Estimates, from a fitted model

ML-estimated thermal conductivity [W/m·K]
GdNiSb | 2.54
Ag₃KS₂ | 0.470
Gd₂In₆S₁₂Sc₆Se₉ | 1.29
MgSb₂Se₄ | 1.00
KAg2I3 | 0.187
Al0.32Ga0.68As | 12.7
Al₂S₀.₀₄O₂.₉₆ | 16.1
Ag₃Mo | 21.4
LaNiOSe | 2.57
Cu₄Te₃Tl | 5.2
EuSi₂Sr | 2.75
Gd₆O₁₅Tb₄ | 3.16
Cd₀.₀₂Hg₀.₉₈I₂ | 0.52
AgBiBr₁₂Fe₃Rb₂ | 0.395
Cd₂Cr₄O₁₃Sc₂Sr₂ | 1.93
Be₂Sb₂Sr | 6.7
AuSnZr | 9.5
Co3P2O6 | 3.55
IrCO4 | 13.9
BiSbSe2O | 0.98
ordered In₀.₇₅Al₁.₂₅O₃ | 8.9
PbSe₀.₉O₀.₁ | 1.29
KF2 | 1.87
Ca2.01Tm2.99Si4 | 10.5
TmScO3 | 2.92
MoSeO | 20.6
BiOSbZn | 9.8
AuF₆In | 2.02
Ge3Se4 | 1.36
Sr0.2Cd0.8F2 | 1.54
Cd₀.₉₄Zn₀.₀₆MnGa₄Se₈ | 1.54
K(NiTe)2 | 4.68